Estimated by a model fitted to DFT

When the SnF₃(111) [Fm3̄m]/4H SiC(0001)B interface is calculated with ML-estimated r2SCAN+rVV10, the work per unit area to separate the interface into two free surfaces is 1.8 J m⁻².
When the NdZn(110) [Pm3̄m]/TiSi(210) [Pnma] interface is calculated with ML-estimated r2SCAN+rVV10, the work per unit area to separate the interface into two free surfaces is 2.2 J m⁻².
We ran ML-estimated r2SCAN+rVV10 on the Pd₃S(111) [Cmcm]/Si₃N₄(101̄0) [P6₃/m] interface (remark: this method failed a lab check: work of separation) and found that its work per unit area to separate the interface into two free surfaces is 2.4 J m⁻².
When the RuAl(110) [Pm3̄m]/PbF₂(111) [Fm3̄m] interface is calculated with ML-estimated r2SCAN+rVV10 (remark: this method failed a lab check: work of separation), the work per unit area to separate the interface into two free surfaces is 0.9 J m⁻².
We ran ML-estimated r2SCAN+rVV10 on the AlN(112̄0) [P6₃mc]/Bi₂MgO₆(101) [P4₂/mnm] interface and found that its work per unit area to separate the interface into two free surfaces is 3.1 J m⁻².
We ran ML-estimated r2SCAN+rVV10 on the TiTe₂(0001) [P3̄m1]/InSb(100) [F4̄3m] interface (remark: this method failed a lab check: work of separation) and found that its work per unit area to separate the interface into two free surfaces is 0.3 J m⁻².
We ran ML-estimated r2SCAN+rVV10 on I4/mcm CuAl2(101) on P21/c Ba2TiO4(001) (remark: this method failed a lab check: work of separation) and found that its work per unit area to separate the interface into two free surfaces is 1 J m⁻².
We ran ML-estimated r2SCAN+rVV10 on the Ag₂SO₄(001) [Fddd]/CaCO₃(0001) [R3̄c] interface and found that its work per unit area to separate the interface into two free surfaces is 0.9 J m⁻².
When the DyH₂(110) [Fm3̄m]/TaMoN(001) [P4/nmm] interface is calculated with ML-estimated r2SCAN+rVV10, the work per unit area to separate the interface into two free surfaces is 1.7 J m⁻².
When Pbam Ru5Si3(010) on P4/nmm LaOF(001) is calculated with ML-estimated r2SCAN+rVV10 (remark: this method failed a lab check: work of separation), the work per unit area to separate the interface into two free surfaces is 1.2 J m⁻².
When Pnma Nb2C(011) on Pm-3m Ti3AlC(110) is calculated with ML-estimated r2SCAN+rVV10, the work per unit area to separate the interface into two free surfaces is 3.7 J m⁻².
When the Au(001)/Ca-terminated CaSnO₃(010) (orthorhombic perovskite type) interface is calculated with ML-estimated r2SCAN+rVV10 (remark: this method failed a lab check: a work of adhesion's change between two substrates), the reversible work per unit area to separate the interface into two free surfaces is 0.9 J m⁻².
When the ZrSi₂(010) [Cmcm]/LaTe(100) [Fm3̄m] interface is calculated with ML-estimated r2SCAN+rVV10, the work per unit area to separate the interface into two free surfaces is 1.9 J m⁻².
When the Ta₂Se(001) [P4/nmm]/Au(100) [Fm3̄m] interface is calculated with ML-estimated r2SCAN+rVV10, the work per unit area to separate the interface into two free surfaces is 0.9 J m⁻².
We ran ML-estimated r2SCAN+rVV10 on P63/mcm Nb5N6(0001) on Pm-3m TbZn(111) and found that its work per unit area to separate the interface into two free surfaces is 3.7 J m⁻².
We ran ML-estimated r2SCAN+rVV10 on the WC(101̄0) [P6̄m2]/BiNbO₄(110) [Pnna] interface (remark: this method failed a lab check: work of separation) and found that its work per unit area to separate the interface into two free surfaces is 1 J m⁻².
When P-31c Ti6O(0001) on Pmc21 ScAlN2(100) [wurtzite (11-20)] is calculated with ML-estimated r2SCAN+rVV10 (remark: this method failed a lab check: work of separation), the work per unit area to separate the interface into two free surfaces is 3.9 J m⁻².
We ran ML-estimated r2SCAN+rVV10 on Pm-3m PaIr3(100) on R-3m CuAlO2(01-12) (remark: this method failed a lab check: work of separation) and found that its work per unit area to separate the interface into two free surfaces is 1.6 J m⁻².
When the Ag₂BaSnS₄(100) [I222]/Sr₂PdO₃(001) [Immm] interface is calculated with ML-estimated r2SCAN+rVV10, the work per unit area to separate the interface into two free surfaces is 0.4 J m⁻².
We ran ML-estimated r2SCAN+rVV10 on the HoN(100) [Fm3̄m]/K₂PdCl₄(001) [P4/mmm] interface and found that its work per unit area to separate the interface into two free surfaces is 0.5 J m⁻².
When the Pd₄S(110) [P4̄2₁c]/YAg(111) [Pm3̄m] interface is calculated with ML-estimated r2SCAN+rVV10, the work per unit area to separate the interface into two free surfaces is 4.3 J m⁻².
We ran ML-estimated r2SCAN+rVV10 on the RuO₂(110) [P4₂/mnm]/K₂Pt(110) [Fm3̄m] interface (remark: this method failed a lab check: work of separation) and found that its work per unit area to separate the interface into two free surfaces is 1.3 J m⁻².
We ran ML-estimated r2SCAN+rVV10 on the Al₃Sc(111)/B-terminated TaB₂(0001) (aluminium diboride type) interface (remark: this method has passed no lab check, and failed one on pairs that react) and found that its reversible work per unit area to separate the interface into two free surfaces is 2.8 J m⁻².
When the HoRh(111) [Pm3̄m]/FeRh(111) [Pm3̄m] interface is calculated with ML-estimated r2SCAN+rVV10, the work per unit area to separate the interface into two free surfaces is 3.9 J m⁻².
We ran ML-estimated r2SCAN+rVV10 on the Nb₅Te₄(100) [I4/m]/YIr₂(110) [Fd3̄m] interface and found that its work per unit area to separate the interface into two free surfaces is 1.6 J m⁻².
When the CaAg(001) [Cmcm]/Ag₃Sn(100) [Pmmn] interface is calculated with ML-estimated r2SCAN+rVV10, the work per unit area to separate the interface into two free surfaces is 1.7 J m⁻².
We ran ML-estimated r2SCAN+rVV10 on Cmcm BaPd(010) on P6/mmm TiB2(10-11) and found that its work per unit area to separate the interface into two free surfaces is 1.3 J m⁻².
We ran ML-estimated r2SCAN+rVV10 on the HoTe(100) [Fm3̄m]/LaSeF(101̄2) [P6₃/mmc] interface (remark: this method failed a lab check: work of separation) and found that its work per unit area to separate the interface into two free surfaces is 1 J m⁻².
When the HfTe₃(001) [P2₁/m]/MnPd(001) [P4/mmm] interface is calculated with ML-estimated r2SCAN+rVV10, the work per unit area to separate the interface into two free surfaces is 2.1 J m⁻².
We ran ML-estimated r2SCAN+rVV10 on the AlAsO₄(101̄2) [P3₁21]/BeS(100) [F4̄3m] interface and found that its work per unit area to separate the interface into two free surfaces is 2 J m⁻².
We ran ML-estimated r2SCAN+rVV10 on the Mg(101̄1) [P6₃/mmc]/BaMg₂P₂(0001) [P3̄m1] interface (remark: this method failed a lab check: work of separation) and found that its work per unit area to separate the interface into two free surfaces is 0.8 J m⁻².
When Pm-3m LuPd(110) on Fm-3m BaF2(111) is calculated with ML-estimated r2SCAN+rVV10 (remark: this method failed a lab check: work of separation), the work per unit area to separate the interface into two free surfaces is 0.9 J m⁻².